Estimates for ideal, clean interfaces

ML-r²SCAN+rVV10 gives a B(10-11)/CaSnF6(01-12) junction a work of separation of 1.7 J/m2.
ML-r²SCAN+rVV10 gives Pnma PtSi(011) on Fd-3m YIr2(110) a work of separation of 3.91 J/m2.
ML-r²SCAN+rVV10 gives a W5Si3(110)/WC(11-20) junction a work of separation of 4.81 J/m2.
ML-r²SCAN+rVV10 predicts that an YCu5(11-21)/AgScO2(01-12) junction (remark: this method failed a lab check: work of separation) has a work of separation of 2.06 J/m2.